A fitted model's guesses for known or invented materials:

an ML model of the study of adsorption in HSE06+D4 (starting from r²SCAN's structures) run on Sc₃LaGe₂(001) surface [P4/nmm, no. 129] finished: E_ads of H₂O (HSE06+D4) = -0.79 eV
ML-HSE06+SOC run on GaAs₁₋ₓSbₓ (x = 0.125)–Cd₀.₃₇₅Mg₀.₆₂₅S₀.₄₃₇₅Se₀.₅₆₂₅ heterointerface on a (001) InP substrate (remark: this method failed a lab check) finished: ΔE_v (GaAs₀.₈₇₅Sb₀.₁₂₅ relative to Cd₀.₃₇₅Mg₀.₆₂₅S₀.₄₃₇₅Se₀.₅₆₂₅) = 1.82 eV
ML-DFT-r2SCAN run on In₂Ir₂Ac [I4/mmm, no. 139] finished: plasma frequency = 4.52 eV
ML-TASK run on Nb₂Mg₂O₇ [Cmcm, no. 63] finished: estimated bandgap energy = 3.74 eV
ML-DFT-r2SCAN run on ZrGd₂O₅ [Pnma, no. 62] finished: shear elastic modulus = 73 GPa
ML-DFT-r2SCAN run on Zn₁₁CuY [C2/m, no. 12], V_Y⁰, Y-rich growth conditions finished: formation energy = 3.60 eV
ML-HSE06+SOC run on Hg0.625Cd0.375Te/InAs on In0.8125Ga0.1875Sb(001) (remark: this method failed a lab check) finished: ΔE_c (InAs relative to Hg₀.₆₂₅Cd₀.₃₇₅Te) = -0.42 eV
ML-r²SCAN+rVV10 run on I4/mcm Cr5B3(001) on P42/mnm GeO2(110) (remark: this method failed a lab check) finished: work of separation = 2.84 J m-2
ML-DFT-HSE06 run on Zn₂Ge₂AsP₃ [C2, no. 5], V_Zn (remark: further charges may be stable) finished: (+/0) charge transition level above the VBM = 0.30 eV
an ML model of a dielectric-dependent hybrid+SOC run on β-Al₁.₂₅In₀.₅Ga₀.₂₅O₃–β-(AlₓGa₁₋ₓ)₂O₃ (x = 0.375) heterointerface on a (010) β-Al₀.₅In₀.₂₅Ga₁.₂₅O₃ substrate (remark: this method failed a lab check) finished: ΔE_v (β-Al₁.₂₅In₀.₅Ga₀.₂₅O₃ relative to β-Al₀.₇₅Ga₁.₂₅O₃) = -0.18 eV
ML-r²SCAN+rVV10 run on Ni₂Y [Cmce, no. 64] finished: compression modulus = 126 GPa
ML-DFT-HSE06 run on Ga₂Na₄S₅(010) surface [P2₁/c, no. 14], from the bulk band edges finished: E_vac − E_VBM = 5.68 eV